These calculated values have been blurred a little, so none is exact

Calculations on the first-neighbour pair formed by a single Sc atom replacing Ga and Mg substituting for Ga in wurtzite GaN in P63mc with approximate HSE06 yield a complex binding energy for total charge -1 of -0.07 eV. With approximate HSE06, we obtain for F on O's site next to N on O's site in HfO2 in Pca21 a binding energy of the pair in charge state +2 of 0.09 eV. With approximate HSE06, we obtain for Ga on Si's site next to Ga on Si's site in SiGe, ordered as zinc blende (the real alloy is random) a binding energy with pair and constituents neutral of 0.22 eV. With approximate HSE06, we obtain for Sr replacing a Hf atom beside a Sr atom occupying a Hf site in HfZrO4 in Pc (an ordered alloy) (remark: the host may rearrange around Sr_Hf–Sr_Hf(0)) a binding energy (positive if they attract) (between neutral defects) of 0.49 eV. With approximate HSE06, we obtain for a complex of the Si-on-Ga substitution and an empty O lattice site at nearest-neighbour separation in monoclinic Ga2O3 a binding energy (positive if they attract) (Fermi level at the conduction band's bottom) of -0.97 eV. With approximate HSE06, we obtain for a single Te atom replacing As paired with S on the As sublattice at nearest-neighbour distance in zinc-blende GaAs in F-43m (remark: the host may rearrange around S_As–Te_As(0)) a binding energy (positive if they attract) (S_As(+1) + Te_As(+1) + 2 e⁻ → S_As–Te_As(0)) of 0.27 eV. Calculations on Ca occupying one Al site with the Be_Al substitutional defect as its nearest neighbour in wurtzite AlN with approximate HSE06 yield a binding energy (positive if they attract) (Be_Al(-1) + Ca_Al(-1) → Be_Al–Ca_Al(-2)) of -0.13 eV. Calculations on Al at a Si site next to an extra, interstitial Li atom in α-quartz SiO2 in P3221 with approximate HSE06 yield a binding energy evaluated at mid-gap of 1.57 eV. With approximate HSE06, we obtain for the Si-on-In substitution directly beside the F_i defect in cubic In2O3 (remark: the host may rearrange around Si_In–F_i(+1); Si_In–F_i can rearrange into a lower defect; F_i can rearrange into a lower defect) a complex binding energy for total charge +1 of 0.57 eV. Calculations on the Na_Ca-O_F pair in fluorite CaF2 with approximate HSE06 yield a binding energy (attraction positive) for Na_Ca(-1) + O_F(0) → Na_Ca–O_F(-1) of -0.09 eV. Calculations on a nearest-neighbor pair of Cl on the O site and a C atom occupying an Al site in sapphire (Al2O3) with approximate HSE06 (remark: C_Al–Cl_O can rearrange into a lower defect) yield a charge-conserving binding energy for C_Al(+1) + Cl_O(+1) → C_Al–Cl_O(+2) of 0.92 eV. Calculations on N on O's site next to a vacancy of Sn in α-SnO in P4/nmm with approximate HSE06 yield a fixed-charge binding energy (q = -3) of -1.44 eV. Calculations on Be on Al's site next to Te on As's site in zinc-blende AlAs in F-43m with approximate HSE06 yield a binding energy (positive if they attract) (Fermi level at the valence band's top) of 0.7 eV. Calculations on substitutional N on the Ge sublattice next to an extra, interstitial O atom in diamond-cubic Ge in Fd-3m with approximate HSE06 yield a binding energy at E_F = the valence band's top of 0.75 eV. With approximate HSE06, we obtain for P at a site normally held by Si directly beside one B atom in place of a host Si atom in diamond cubic Si a binding energy, neutral complex from neutral partners of 1.28 eV. With approximate HSE06, we obtain for a vacancy on the O site beside a Hf_Zr substitution in monoclinic ZrO2 a binding energy (positive if they attract) (Hf_Zr(0) + v_O(0) → Hf_Zr–v_O(0)) of 0.21 eV. With approximate HSE06, we obtain for a nearest-neighbor pair of a nitrogen atom occupying an oxygen site and substitutional lithium on the zinc sublattice in wurtzite ZnO (remark: Li_Zn probably holds its hole too weakly here) an energy released by the reaction Li_Zn(-1) + N_O(0) → Li_Zn–N_O(-1) of 0.22 eV. Calculations on the Sn vacancy as a nearest neighbour of the O vacancy in tetragonal rutile SnO2 with approximate HSE06 (remark: v_O–v_Sn can rearrange into a lower defect; v_Sn(-4) may not be converged; v_Sn can rearrange into a lower defect) yield a binding energy evaluated at the conduction band's bottom of 4.28 eV. With approximate HSE06, we obtain for the nearest-neighbour configuration of the Mg_Sc substitutional defect and N on the O sublattice in bixbyite Sc2O3 a pair binding energy at total charge +3 of 1.67 eV. With approximate HSE06, we obtain for the 1NN complex of the Ge_Y substitutional defect with a single Al atom replacing Y in bixbyite Y2O3 (remark: the host may rearrange around Al_Y–Ge_Y(+3)) a pair binding energy at total charge +3 of 0.64 eV. With approximate HSE06, we obtain for silicon replacing a carbon atom paired with silicon substituting for carbon in 4H-SiC a complex binding energy, Si_C(0) + Si_C(0) → Si_C–Si_C(0) of 0.56 eV. With approximate HSE06, we obtain for a vacancy on the S site beside substitutional Ti on the Mo sublattice in bulk 2H-MoS2 a neutral complex dissociation energy of 0.58 eV. With approximate HSE06, we obtain for an O_N substitution next to substitutional Si on the B sublattice in bulk hexagonal BN (remark: O_N–Si_B(-2) may not be converged) an energy gain upon O_N(-1) + Si_B(-1) → O_N–Si_B(-2) of 1.65 eV. Calculations on a nearest-neighbor pair of a hydrogen atom at an interstitial site and oxygen at a phosphorus site in cubic GaP with approximate HSE06 yield a binding energy (positive if they attract) (O_P(+1) + H_i(+1) → O_P–H_i(+2)) of 0.52 eV. With approximate HSE06, we obtain for the V_B defect and Si occupying one As site side by side in c-BAs a stabilization energy of the pair in Si_As(-1) + v_B(-1) → Si_As–v_B(-2) of 0.07 eV. With approximate HSE06, we obtain for the V_O defect next to the Ti vacancy in rutile TiO2 in P42/mnm (remark: sensitive to the host's soft mode; the host may rearrange around v_O–v_Ti(0); the host may rearrange around v_Ti(0)) a binding energy, neutral complex from neutral partners of 4.65 eV. With approximate HSE06, we obtain for As substituting for Ge next to N substituting for O in rutile GeO2 a binding energy (positive if they attract) (As_Ge(+1) + N_O(0) → As_Ge–N_O(+1)) of 0.05 eV. With approximate HSE06, we obtain for substitutional Hf on the La site adjacent to Sr substituting for La in hexagonal La2O3 in P-3m1 a pair binding energy for a Fermi level at mid-gap of -0.22 eV. Calculations on the 1NN complex of C on the P sublattice with Si at a site normally held by In in zinc-blende InP with approximate HSE06 yield a binding energy (positive if they attract) (between neutral defects) of 2.35 eV. Calculations on a nearest-neighbor pair of substitutional beryllium on the carbon sublattice and beryllium on the carbon site in diamond with approximate HSE06 yield a binding energy (Fermi level at the valence band's top) of 2.77 eV.